hexagonal Cr2AlC (0001)/monoclinic As2Te3 (100) was studied in ML-r²SCAN+rVV10 with HSE06 band edges (remark: this method failed a lab check), where its barrier height ΦBn equals 0.25 eV.